A fitted model's guesses for known or invented materials (not calculations):

formula  symmetry  theory  ΔH<sub>f</sub> [eV/atom]
rhombohedral Cl1 Rh3 S3  R-3  ML-DFT (r2SCAN)  -0.59
K2Al6TeSe13  P2/c  ML-r²SCAN+rVV10  -0.93
cubic B3 Ta4  I-43d  ML-DFT (r2SCAN)  -0.64
hexagonal Ag1 Au1 In3 Pt1 Y3  P-6  ML-DFT (r2SCAN)  -0.85
tetragonal Ca2 Mg1 N2  I4/mmm  ML-DFT (r2SCAN)  -0.89
hexagonal Ge3 Ir4 V1 Y2  P-6m2  ML-DFT (r2SCAN)  -0.82
orthorhombic Ga3 Nb1 V4  Cmmm  ML-DFT (r2SCAN)  -0.26
tetragonal Ag2 Cu1 O4 P1  P4/nmm  ML-r²SCAN+rVV10  -1.25
cubic Au4 Cu9 Ni1 Sr8  Fd-3m  ML-DFT (r2SCAN)  -0.24
orthorhombic Au1 Ca1 Ga2  Cmcm  ML-DFT-PBEsol  -0.59
Al8Ag2Te6SeS2  P-1  ML-r²SCAN+rVV10  -0.55
tetragonal Al2 As4 Be1 Ge1  I-42m  ML-r²SCANh  -0.44